These calculated values have been blurred a little, so none is exact.

The approximate HSE06 value of the E_bind for neutral defects (positive if bound) for Ca(La)-Ca(La) in rhombohedral perovskite LaAlO3 is -0.48 eV.
The entry for monolayer In2Se3-tet stacked on monolayer MgPSe3 (remark: this method failed a lab check: barrier for holes) records the approximate r2SCAN+rVV10 with HSE06 band edges valence band discontinuity ΔEv (positive if higher in MgPSe3) as -1.30 eV.
We report the approximate HSE06 energy to transfer the dopant from the In0.25Ga0.75N interior to the interface for Be replacing Ga or In at the interface of In0.25Ga0.75N grown on GaN(0001) (2.85×10¹⁴ atoms/cm²) as about 0.05 eV.
For C(Al)-Hf(Al) in α-Al2O3 (#167) (remark: C_Al–Hf_Al(-2) has rearranged away from the named sites), the approximate r2SCAN metastable (-/2-) CTL above the VBM is 5.06 eV.
Approximate r2SCAN puts the (0/2-) CTL above the VBM for N(O)-N(O) in theta-Al2O3 at about 2.91 eV.
Within the approximate r2SCAN+rVV10 approximation, the separation work for a silicon diselenide (110)/cubic zinc sulfide (110) stack takes the value about 0.34 J/m2.
System: the junction between indium arsenide and In0.1875Al0.8125P0.25Sb0.75 on InAs(001); functional: approximate HSE06 + spin-orbit coupling; conduction band discontinuity ΔEc (positive if higher in In0.1875Al0.8125P0.25Sb0.75): about 1.44 eV.
Method: approximate r2SCAN; property: average segregation energy per defect; structure: the Ru (21-30) GB + O interstitial (site #1); value: -2.63 eV.
Approximate r2SCAN with HSE06 band edges puts the Schottky barrier to the valence band for Ti3Sn on top of silica (remark: a learned potential made the glass; doubtful) at 5.31 eV.
If approximate r2SCAN is used for substitutional Al on Ge or Si sites at the Si0.5Ge0.5/Si(110) interface (1.19×10¹⁴ atoms/cm²) (remark: the alloy is an ordered stand-in), the resulting segregation energy from bulk Si is -0.34 eV.
For the rigid work of separation for crystalline Al3W on top of hafnium oxide, with 4.5 interfacial O atoms per nm² (remark: a learned potential made the glass), the approximate r2SCAN value is about 2.71 J/m2.
Our approximate HSE06 estimate of the maximum E_saddle among steps that move the dopant for B migration by the vacancy mechanism in SiC (P63mc, 4H, on C's site, paired with a vacancy of C, charge +1) is about 3.95 eV.
Within approximate HSE06, the E_bind for neutral defects (positive if bound) for Y on Zr's site next to interstitial H in monoclinic ZrO2 (P21/c) comes to about 4.45 eV.
For Mg diffusing interstitially in Al2O3 (aluminum oxide) (#167, corundum, 2+ charge state), the barrier to long-range migration in three dimensions expected from approximate r2SCAN is about 2.62 eV.
The migration barrier in the (0 0 1) plane for Sb migration by the interstitial mechanism in La2O3 (P-3m1, hexagonal, charge +5), according to approximate HSE06, is about 2.16 eV.
Density functional theory with approximate HSE06 puts the metastable (+/0) CTL below the CBM for Y on Hf's site next to a vacancy of O in HfSiO4 (I41/amd) at about 3.35 eV.
